Estimates from a network trained on simulations for known or invented materials:

Calculations on Fe7Mo2Zr4 (R-3m, no. 166) with ML-DFT-r2SCAN yield a predicted energy gap of 0.00 eV. With ML-r²SCAN+rVV10, we obtain for S2Sn17 (Fd-3m) a predicted energy gap of 0.00 eV.